Machine-learning estimates for materials that may not exist

GeLiMnO4 (space group Imma) by ML-r2SCAN+U and PBEsol+U → ε∞ 4.6
CaO13Si3Y4 (space group P63) by ML-HSE06 → ε∞ 3.3
lithium zinc silver iodide (LiZnAg2I5) (space group F-43m) by ML-HSE06, on the structure from rev-vdW-DF2 → high-frequency dielectric constant (HSE06) 4.0
magnesium molybdenum oxide (Mg3Mo7O24) (space group P-3m1) by ML-HSE06 → ε∞ 3.0
Bi3F32SbSc4 (space group P21) by ML-r2SCAN → ε_elec from r2SCAN 2.4
AgY5W12O32 (space group P2/m) by ML-r2SCAN → ε_elec from r2SCAN 5.8
As2Ca3Ge3O13 (space group Cc) by ML-PBEsol+U → ε∞ 3.7
BeZn2S3 (space group Cc) by ML-r2SCANh → ε∞ 5.1
NaBiS2 (space group I41/amd) by ML-r2SCAN → ε∞ 14
Ge2HfNiO7 (space group P1) by ML-HSE06 → ε∞ 3.7
cesium chromium fluoride (Cs2CrF6) (space group Immm) by ML-HSE06 → ε∞ 2.1
benitoite-type BaGe3O9Ti by ML-r2SCANh → ε∞ 3.3
strontium cadmium sulfide (Sr2CdS3) (space group Fmmm) by ML-r2SCAN → ε_elec from r2SCAN 4.8
CdIn3Mn10O33Y8 (space group P63) by ML-r2SCAN+U and HSE06 → ε∞ 4.9
cesium thallium plutonium oxide (Cs3Tl2PuO6) (space group C2/m) by ML-HSE06 → ε∞ 4.3
BiPO4 (space group I41/a) by ML-r2SCAN → ε∞ 4.5
As2CaF12 (space group I-42d) by ML-HSE06 → ε∞ 1.9
Ag2Mg3S5Se2Sr3 (space group Pmn21) by ML-r2SCAN and r2SCAN+rVV10 → ε∞ 5.2
CuCrF6 (space group Pnma) by ML-r2SCAN+U and HSE06 → ε∞ 3.2
lutetium scandium gallium oxide (LuScGa2O6) (space group Pmn21) by ML-HSE06 → ε∞ 4.1
Cd3Hg2S4Se5Sm2Sn (space group C2/c) by ML-r2SCAN → ε_elec from r2SCAN 8.0
calcium tin sulfide (Ca2SnS4) (space group Fddd) by ML-r2SCAN → ε_elec from r2SCAN 4.8
Zn2PCl (space group Pna21) by ML-HSE06 → ε∞ 5.0
As32Be16NiSi16 (space group P1) by ML-r2SCAN → ε_elec from r2SCAN 11